Learned estimates of DFT results for materials that may not exist:

monoclinic InN₂Sc (P2/m) | ML-r²SCAN, quasi-harmonic to first order | mean linear thermal expansion at 300 K by r2SCAN: 7.1 10⁻⁶/K
ScSe/diamond (111) Schottky junction | ML-r²SCAN with HSE06 band edges (remark: this method failed a lab check) | electron barrier: 4.25 eV
(112)-oriented tetragonal CaMnSe₂ surface (P4̄m2) | ML-RPBE | adsorption energy of H by RPBE: 1.29 eV
YC₂/diamond (111) Schottky junction | ML-r2SCAN | interface energy: 2.89 J/m²
monoclinic GePt₃Si₂ (P2₁/m) | ML-r2SCAN | shear modulus: 69 GPa
monoclinic Al₂As₃Ga (Cc) | ML-HSE06 | electronic permittivity: 8.9
Li4Cd2As2S (P-3m1) | ML-r²SCAN+rVV10 | formation energy: -0.84 eV per atom
rhombohedral BiLi₂O₂S₂Sb (R3̄m) | ML-HSE06 | predicted band gap: 1.76 eV
Zn₃Ni–a-HfO₂ interface | ML-r2SCAN (remark: a learned potential made the glass; this method failed a lab check) | effective work function: 3.78 eV
orthorhombic Se₄Tl₂W (Pnma) | ML-HSE06 | formation energy: -0.43 eV per atom
trigonal Ba₅Mo₂O₇Pd₂ (P3m1) | ML-r²SCAN+U | bulk modulus: 84 GPa
melt-quenched amorphous (Ta₂O₅)₀.₅₇₅(CaO)₀.₄₂₅ | ML-r²SCAN with HSE06's shift (remark: a learned potential made the glass; this method failed a lab check) | predicted Tauc gap: 4.83 eV